Au4ScY [P4/mmm] by ML-DFT-r2SCAN => high-frequency edge of the phonon DOS 224 cm⁻¹
SiI2 [P-3m1] by ML-r²SCAN+rVV10 => cohesive energy per atom with spin-orbit coupling (SOC) 2.52 eV atom⁻¹
tetragonal NbAs(001)/rhombohedral MgAl2Se4(0001) by ML-r²SCAN+rVV10 with HSE06 band edges (remark: this method failed a lab check) => p-type Schottky barrier 1.75 eV
Zr6PuPoO16 [P2_1/m] by ML-DFT-r2SCAN => energy distance from the lowest conduction band to the next 0.08 eV
Ru4PrGe4 [I4_1/acd] by ML-DFT-r2SCAN => imaginary part of the dielectric constant due to interband transitions at 3 eV 14.5
RbCeTh2O6 [C2/c] by ML-r²SCAN+U => volume magnetization μ_0M 0.061 T
CdSiN2 [I-42d], N on the Cd site (N_Cd), in the growth that favours it most by ML-r²SCAN+rVV10 with HSE06 band edges (remark: further charges may be stable) => formation energy at the VBM for charge state +2 4.07 eV
Mg4In5Sb2Pd6 [P422] by ML-DFT-r2SCAN => mean imaginary part of the interband dielectric function from 800 to 2500 nm 43.3
Ca2NbO9V2F [P2_1/m] by ML-r²SCAN + spin-orbit coupling => spin splitting Δ_CB 0.0 meV
HfSr3Si2O9 [P2_1/c] by ML-DFT-r2SCAN => single-crystal elastic constant C33 184 GPa
Ga3PtSc2 [Cm] by ML-DFT-r2SCAN => resistivity–mean free path product (ρλ) 18.3 ×10⁻¹⁶ Ω m²
Mg2GaSiNi9 [Ama2] by ML-DFT-r2SCAN => 700–1350 nm absorption cross section per volume of a sphere in water in the small-particle limit 4.10 μm²/μm³
NiBiLuBaO6 [P1] by ML-r²SCAN+U and HSE06 => max. coupling kt² 4.43 %
AlCoNaF6 [P-31c] by ML-r²SCAN+U => energy offset ΔE to the next same-spin valence band 0.000 eV
amorphous Cr58Na34H8 at 2.649 g/cm³ by ML-r²SCAN+rVV10 (remark: a learned potential made the glass; the potential biases the coordination) => average coordination number Z 7.0
In2Sr2Se4S [P-1] by ML-r²SCAN and r²SCAN+rVV10 => refractive index 2.42